formula	symmetry	functional	remark	result
Rh2Cu2Hf9CaLi2N6	No. 65	ML-HSE	-	estimated bandgap energy 0.00 eV
a-WGe (atomic ratio W:Ge = 15:85, ρ = 2.199 g/cm³)	-	ML-r²SCAN	a learned potential made the glass	static dielectric constant ε_0 22.1